Values estimated by a neural network for known or invented materials:

interface of LaInO3 with Sr0.5Pb0.5TiO3, pseudomorphic on SrTiO3(001); an ML model of a dielectric-dependent hybrid + spin-orbit coupling (remark: this method failed a lab check); valence band step from Sr0.5Pb0.5TiO3 to LaInO3: -0.8 eV
interface of β-Al0.75In0.25GaO3 with β-Al1.25In0.5Ga0.25O3, pseudomorphic on β-Ga2O3(001); an ML model of a dielectric-dependent hybrid + spin-orbit coupling (remark: this method failed a lab check); valence band step from β-Al1.25In0.5Ga0.25O3 to β-Al0.75In0.25GaO3: 0.1 eV
interface of SrSnO3 with La0.5Y0.5ScO3, pseudomorphic on SrSn0.75Ti0.25O3(001); an ML model of a dielectric-dependent hybrid + spin-orbit coupling (remark: this method failed a lab check); valence band step from La0.5Y0.5ScO3 to SrSnO3: -0.7 eV
YInO3/PbZrO3 on LSAT(001); an ML model of a dielectric-dependent hybrid + spin-orbit coupling (remark: this method failed a lab check); valence band step from PbZrO3 to YInO3: -0.6 eV
interface of BaHf0.25Ti0.75O3 with PbSnO3, pseudomorphic on SrSnO3(001); an ML model of a dielectric-dependent hybrid + spin-orbit coupling (remark: this method failed a lab check); valence band step from PbSnO3 to BaHf0.25Ti0.75O3: -0.5 eV
interface of β-Sc0.5Ga1.5O3 with β-Ga2O3, pseudomorphic on β-In2O3(010); an ML model of a dielectric-dependent hybrid + spin-orbit coupling (remark: this method failed a lab check); valence band step from β-Ga2O3 to β-Sc0.5Ga1.5O3: 0.0 eV
interface of Na0.5Ag0.5NbO3 with KTaO3, pseudomorphic on PbTiO3(001); an ML model of a dielectric-dependent hybrid + spin-orbit coupling (remark: this method failed a lab check); valence band step from KTaO3 to Na0.5Ag0.5NbO3: 0.8 eV
interface of Ba0.5Sr0.5Hf0.25Ti0.75O3 with Ba0.5Pb0.5Hf0.75Sn0.25O3, pseudomorphic on AgTaO3(001); an ML model of a dielectric-dependent hybrid + spin-orbit coupling (remark: this method failed a lab check); valence band step from Ba0.5Pb0.5Hf0.75Sn0.25O3 to Ba0.5Sr0.5Hf0.25Ti0.75O3: -0.4 eV
interface of SrSnO3 with Ba0.5Pb0.5Zr0.5Sn0.5O3, pseudomorphic on SrHfO3(001); an ML model of a dielectric-dependent hybrid + spin-orbit coupling (remark: this method failed a lab check); valence band step from Ba0.5Pb0.5Zr0.5Sn0.5O3 to SrSnO3: -0.9 eV
interface of β-Al0.75In0.25GaO3 with β-Al0.75Ga1.25O3, pseudomorphic on β-Sc2O3(−201); an ML model of a dielectric-dependent hybrid + spin-orbit coupling (remark: this method failed a lab check); valence band step from β-Al0.75Ga1.25O3 to β-Al0.75In0.25GaO3: 0.1 eV
interface of β-Al1.25In0.5Ga0.25O3 with β-Al0.75Ga1.25O3, pseudomorphic on β-Al0.5Ga1.5O3(001); an ML model of a dielectric-dependent hybrid + spin-orbit coupling (remark: this method failed a lab check); valence band step from β-Al0.75Ga1.25O3 to β-Al1.25In0.5Ga0.25O3: 0.0 eV
interface of AgTa0.25Nb0.75O3 with La0.5Y0.5InO3, pseudomorphic on BaSnO3(001); an ML model of a dielectric-dependent hybrid + spin-orbit coupling (remark: this method failed a lab check); valence band step from La0.5Y0.5InO3 to AgTa0.25Nb0.75O3: 0.7 eV
interface of BiInO3 with KTaO3, pseudomorphic on Sr0.5Pb0.5ZrO3(001); an ML model of a dielectric-dependent hybrid + spin-orbit coupling (remark: this method failed a lab check); valence band step from KTaO3 to BiInO3: 0.5 eV
interface of β-Al0.25In0.5Ga1.25O3 with β-AlIn0.5Ga0.5O3, pseudomorphic on β-Al0.25In0.25Ga1.5O3(010); an ML model of a dielectric-dependent hybrid + spin-orbit coupling (remark: this method failed a lab check); valence band step from β-AlIn0.5Ga0.5O3 to β-Al0.25In0.5Ga1.25O3: 0.2 eV
interface of β-Al0.5In0.25Ga1.25O3 with β-Al1.5In0.5O3, pseudomorphic on β-Ga2O3(−201); an ML model of a dielectric-dependent hybrid + spin-orbit coupling (remark: this method failed a lab check); valence band step from β-Al1.5In0.5O3 to β-Al0.5In0.25Ga1.25O3: 0.2 eV
interface of BaZr0.5Ti0.5O3 with Na0.5Ag0.5Nb0.25Sb0.75O3, pseudomorphic on KTaO3(001); an ML model of a dielectric-dependent hybrid + spin-orbit coupling (remark: this method failed a lab check); valence band step from Na0.5Ag0.5Nb0.25Sb0.75O3 to BaZr0.5Ti0.5O3: -0.4 eV